Formula; Space group; Theory; Average sound velocity [km/s]
CsPbIO6; P6322, #182; ML-r2SCAN; 2.0
Ca6Au2P; Cmmm, #65; ML-r2SCAN; 2.1
Ti4IrS8; C2/m, #12; ML-r2SCAN; 3.8
La4Gd2PSe3N2; C2/m, #12; ML-r2SCAN+rVV10; 2.9